Approximate values from a learned model for possibly hypothetical materials (not first-principles results):

crystal	symmetry	system	theory	result
tetragonal TlKGeTe5	I4/mcm, no. 140	neutral vacancy on the Te sublattice (V_Te), Te-rich chemical potentials	ML-r²SCAN	E_form 0.51 eV
orthorhombic Ag2In2SrF10	Fdd2, no. 43	-	ML-HSE06	estimated VBM–CBM gap 3.36 eV